Approximate values from a learned model (not calculations):

compound & space group & theory & shear modulus μ [GPa] \\
\hline
SrGa2Sb2 & R-3m & ML-r²SCAN+rVV10 & 30.7 \\